# A fitted model's guesses for known or invented materials (not simulated directly)

ML-HSE06 with spin–orbit coupling run on Al0.5625Ga0.4375As/Al0.0625Ga0.9375As0.5Sb0.5 on InP(001) (remark: this method failed a lab check) finished: E_v(Al0.5625Ga0.4375As) - E_v(Al0.0625Ga0.9375As0.5Sb0.5) = -0.52 eV
ML-r²SCAN+rVV10 run on Cr(110) in contact with β-gallia-structured Ga2O3(100) (remark: this method failed a lab check) finished: work of interfacial separation per unit area = 1.44 J/m²
ML-r²SCAN+rVV10 run on monolayer BiOI in contact with PdBi2 finished: ideal work of separation (unrelaxed) = 0.29 J/m²
ML-HSE06 run on BiV3O6 [C2/m, #12], (40-1) facet, from the bulk band edges finished: E_vac − E_VBM = 5.12 eV
ML-HSE06 run on amorphous Al51Sr49 oxide (remark: a learned potential made the glass) finished: estimated electronic gap counting tail states = 4.64 eV
ML-r2SCAN run on Nb3Se2 [I4/mmm, #139] finished: resistivity ρ at 300 K = 27.3 μΩ·cm
ML-r2SCAN run on Mn3AlGaMo3N10 [Cmcm, #63] finished: direction-averaged coefficient of linear thermal expansion (CLTE) at 300 K = 5.9 ppm/K
ML-r²SCAN+rVV10 with HSE06 band edges run on α2-Ti3Al(0001)/hexagonal BaAgSb(10-10) interface (remark: this method failed a lab check) finished: barrier height Φ_Bn = 0.50 eV
ML-r2SCAN run on amorphous HfSiO4 covered by Pt3Ca (remark: a learned potential made the glass) finished: work of separation W_sep without relaxation = 1.52 J/m²
ML-r2SCAN run on Co3Mg4Al8 [Pm-3m], (211) surface finished: γ_surf = 1.28 J/m²
ML-r2SCAN run on B2Hf4Ga3N3 [I4/mmm, #139], (112) facet finished: electron work function = 3.57 eV
ML-RPBE run on Fe9CuGe2 [P4/mmm], (101) surface finished: RPBE ΔE_ads(*H) = -0.62 eV
ML-r²SCAN with HSE06's shift run on 36.1La2O3-27.9B2O3-36.1SiO2 glass (mol%) (remark: a learned potential made the glass; this method failed a lab check) finished: estimated Tauc bandgap E_g = 6.26 eV
ML-r²SCAN+rVV10 run on Rb4Br3F [P2/c, #13] finished: hole effective mass = 5.4 m_0
ML-r2SCAN run on Ag3PtSc3O8 [C2/m] finished: bulk modulus B_0 = 116 GPa
ML-r2SCAN run on BiCuZrS4 [Imma] finished: hole effective mass = 0.63 m_0